ML-DFT-r2SCAN gives Y2MgIr2 (P4/mbm) a 650 nm reflectance of 56.5 %. ML-DFT-r2SCAN predicts that BaIrGa2Al2 (P4_2mc) has a bandgap calculated with spin–orbit coupling (SOC) of 0.00 eV. ML-r2SCAN+rVV10 shifted to the HSE06 gap predicts that C13H12GaCl3N2 (P-1) has a direct absorption onset at α = 10 μm⁻¹ of 3.98 eV. ML-DFT-r2SCAN predicts that Dy6MoSe6O6 (P312) has a m*_h,∥c of 2.38 m_0. ML-r2SCAN+rVV10 shifted to the HSE06 gap gives Ba5Al4Te4S7 (Imm2) a predicted onset energy in excess of the band gap E_g of 0.542 eV. ML-DFT-r2SCAN gives MnAlGa12Ni3Sb6Ir11 (P4/mmm) an ε_2^inter(1.5 eV) of 20.9. ML-r2SCAN shifted to the HSE06 gap gives Na2SnP2O7 (C2/c) a direct absorption onset at α = 10 μm⁻¹ of 5.28 eV. ML-r2SCAN+U predicts that CaFeB3O7 (Cmme) (temp. 300 K) has a phonon thermal diffusivity D_ph of 2.61 mm²/s.